Machine-learning estimates, not calculations

monoclinic ZrO2 [P2_1/c, No. 14], nearest-neighbor C_O–K_i pair / ML-estimated HSE06 hybrid DFT / binding energy Eb (positive if bound) for C_O× + K_i• -> (C_O-K_i)•: 0.39 eV
beta-Ga2O3, nearest-neighbor C_O–La_Ga pair / surrogate HSE06 hybrid DFT / binding energy Eb (positive if bound) for C_O′′ + La_Ga× -> (C_O-La_Ga)′′: -0.47 eV